ML-r²SCAN+rVV10 predicts that Ir(001)/Si-terminated X1 oxyorthosilicate-structured La₂SiO₅(010) (remark: this method failed a lab check) has an ideal work of separation (W_sep) of 1.26 J/m².
ML-r²SCAN+rVV10 gives Ce(111) on MgF2(100) (rutile structure) (remark: this method failed a lab check) an ideal work of separation (W_sep) of 0.65 J/m².
ML-r²SCAN+rVV10 predicts that Cu₃Au(111)/molybdenum disilicide-structured MoSi₂(110) (remark: this method failed a lab check) has an ideal work of separation (W_sep) of 3.00 J/m².
ML-r²SCAN+rVV10 predicts that Fe(110)/rhombohedral MoB2-structured MoB₂(011̄2) (remark: this method failed a lab check) has an ideal work of separation (W_sep) of 4.09 J/m².
ML-r²SCAN+rVV10 gives W(110)/Ta-terminated TaN(101̄2) (tungsten carbide type) (remark: this method failed a lab check) an ideal work of separation (W_sep) of 4.79 J/m².
ML-r²SCAN+rVV10 predicts that Pb(111) on Y2Si2O7(110) (thortveitite structure) (remark: this method failed a lab check) has an ideal work of separation (W_sep) of 0.45 J/m².
ML-r²SCAN+rVV10 predicts that Ru(0001)/rock salt-structured NaF(001) (remark: this method failed a lab check) has an ideal work of separation (W_sep) of 0.44 J/m².
ML-r²SCAN+rVV10 predicts that Pb(001) on YF3(010) (β-YF3 structure) (remark: this method failed a lab check) has an ideal work of separation (W_sep) of 0.25 J/m².
ML-r²SCAN+rVV10 gives Pb(111)/SiO₂(110) (rutile type) (remark: this method failed a lab check) an ideal work of separation (W_sep) of 0.45 J/m².
ML-r²SCAN+rVV10 gives Re(0001)/Ti-terminated 211 MAX-structured Ti₂AlN(0001) (remark: this method failed a lab check) an ideal work of separation (W_sep) of 5.72 J/m².
ML-r²SCAN+rVV10 gives Bi(0001)/trigonal boria-structured B₂O₃(011̄1) (remark: this method failed a lab check) an ideal work of separation (W_sep) of 0.19 J/m².
ML-r²SCAN+rVV10 gives Ca(111)/rock salt-structured TiN(001) (remark: this method failed a lab check) an ideal work of separation (W_sep) of 1.30 J/m².
ML-r²SCAN+rVV10 gives Mo(110) on WO3(001) (monoclinic tungsten trioxide structure) (remark: this method failed a lab check) an ideal work of separation (W_sep) of 1.89 J/m².
ML-r²SCAN+rVV10 gives Pt(001)/CrB-structured VB(111) (remark: this method failed a lab check) an ideal work of separation (W_sep) of 5.03 J/m².
ML-r²SCAN+rVV10 predicts that Pd(111)/MnP-structured NiGe(011) (remark: this method failed a lab check) has an ideal work of separation (W_sep) of 3.18 J/m².
ML-r²SCAN+rVV10 predicts that Ir(111)/B-type pentoxide-structured Ta₂O₅(100) (remark: this method failed a lab check) has an ideal work of separation (W_sep) of 1.14 J/m².